ML estimates for materials that may not exist (not calculations).

According to ML-r2SCAN meta-GGA, samarium manganese nickel germanide (Sm8MnNi7Ge16) (I4/mmm) has a cohesive energy of 4.8 eV atom⁻¹.

At the ML-r²SCAN+rVV10 level, Y3Cu6Zn5 intermetallic (Immm) shows a cohesive energy of 3.6 eV atom⁻¹.

According to ML-r2SCAN meta-GGA, Mn2NiAl (F-43m) has a cohesive energy of 4.0 eV atom⁻¹.

At the ML-r²SCAN+rVV10 level, TaVSbLa6 (P3) shows a cohesive energy of 4.8 eV atom⁻¹.

At the ML-r2SCAN meta-GGA level, tantalum cobalt silicide (TaCoSi2) (Pbam) shows a cohesive energy of 6.0 eV atom⁻¹.

According to ML-r2SCAN meta-GGA, ordered ScIn0.5Ga0.5 (P21/m) has a cohesive energy of 3.9 eV atom⁻¹.

At the ML-r2SCAN meta-GGA level, Al8Zn9Cu3Os8 intermetallic (C2/m) shows a cohesive energy of 4.4 eV atom⁻¹.

According to ML-r2SCAN meta-GGA, MgZn2 intermetallic (I4/mmm) has a cohesive energy of 1.7 eV atom⁻¹.